Machine-learning estimates, not calculations

Formula; Functional; Remark; Ideal work of separation [J/m^2]
orthorhombic CdP2 (010) with a cubic C (100) overlayer; surrogate r2SCAN+rVV10; -; 2.4
hexagonal La (0001) with an α-Ti3AlC2 (0001) overlayer; surrogate r2SCAN+rVV10; -; 2.6
Nb (110) in contact with Mo2B (101); surrogate r2SCAN+rVV10; this method has passed no lab check, and failed one on pairs that react; 5
monoclinic ZrTe3 (001) with an AlB2-type ThNi2 (10-10) overlayer; surrogate r2SCAN+rVV10; -; 2.2
tetragonal CoPt (101) with a ζ-Fe2N-type W2C (010) overlayer; surrogate r2SCAN+rVV10; -; 4.7
half-Heusler LiAlGe (110) with a monoclinic Ga2O3 (100) overlayer; surrogate r2SCAN+rVV10; -; 1.2
stannite-type Cu2CdGeTe4 (110) with a zinc-blende BN (110) overlayer; surrogate r2SCAN+rVV10; -; 0.4
orthorhombic inverse perovskite Sr3SiO (010) with a β-Mn-type Mo3Al2C (100) overlayer; surrogate r2SCAN+rVV10; this method failed a lab check: work of separation; 2.2
Immm Ti3B4(001) on P63/mmc Nb4AlC3(0001); surrogate r2SCAN+rVV10; -; 3.5
hexagonal Sr (10-11) with a cubic LaS (100) overlayer; surrogate r2SCAN+rVV10; -; 0.9
Ag (111) in contact with Mo2N (100); surrogate r2SCAN+rVV10; this method has passed no lab check, and failed one on pairs that react; 2.3
cubic GaP (100) with a cubic Nb3Sn (111) overlayer; surrogate r2SCAN+rVV10; this method failed a lab check: work of separation; 3
B2 NdCd (100) with a hexagonal Ru (0001) overlayer; surrogate r2SCAN+rVV10; -; 3.9
β-Co (111) with a cubic TbHg (100) overlayer; surrogate r2SCAN+rVV10; -; 3.5
Pnma Ni2Si(100) on P-3m1 Nd2O3(01-11); surrogate r2SCAN+rVV10; this method failed a lab check: work of separation; 2
Zn (0001) in contact with B-terminated Mo2B (001); surrogate r2SCAN+rVV10; this method has passed no lab check, and failed one on pairs that react; 2.3
tetragonal CuInSe2 (110) with a tetragonal TiAl (110) overlayer; surrogate r2SCAN+rVV10; this method failed a lab check: work of separation; 1.7
Im-3m Fe(110) on Pm-3m Ca3SnO(100); surrogate r2SCAN+rVV10; this method failed a lab check: work of separation; 1.1
monoclinic Al2O3 (100) with an orthorhombic LaLuO3 (100) overlayer; surrogate r2SCAN+rVV10; -; 1.3
CaF2-type NiSi2 (111) with an orthorhombic FeAl6 (001) overlayer; surrogate r2SCAN+rVV10; -; 2.6
Pmmn Cu3Ge(001) on P21212 Pd7Se4(110); surrogate r2SCAN+rVV10; -; 2.3
trigonal La2O3 (01-11) with a rhombohedral RbYS2 (11-20) overlayer; surrogate r2SCAN+rVV10; -; 0.9
tetragonal AgInSe2 (101) with a tetragonal Ti5Te4 (110) overlayer; surrogate r2SCAN+rVV10; this method failed a lab check: work of separation; 0.6
Ti (0001) in contact with NiSi2 (110); surrogate r2SCAN+rVV10; this method has passed no lab check, and failed one on pairs that react; 4.3
tetragonal LuPO4 (110) with a cubic LaTe (100) overlayer; surrogate r2SCAN+rVV10; this method failed a lab check: work of separation; 0.6
orthorhombic AuSn4 (001) with a monoclinic Nb2Se (100) overlayer; surrogate r2SCAN+rVV10; -; 1.4
hexagonal Pt2B (0001) with a cubic Fe (110) overlayer; surrogate r2SCAN+rVV10; -; 4.1
tetragonal K2PtCl4 (001) with a MgCu2-type YNi2 (100) overlayer; surrogate r2SCAN+rVV10; this method failed a lab check: work of separation; 2.1
Fm-3m TaN(100) on F-43m HoNiSb(110); surrogate r2SCAN+rVV10; this method failed a lab check: work of separation; 1.8
tetragonal Mo3B2 (100) with a hexagonal HfB2 (10-11) overlayer; surrogate r2SCAN+rVV10; -; 4.4
La (001) in contact with PdSi (011); surrogate r2SCAN+rVV10; this method has passed no lab check, and failed one on pairs that react; 3
hexagonal ZrB2 (10-11) with a tetragonal Mo2B (211) overlayer; surrogate r2SCAN+rVV10; -; 4.4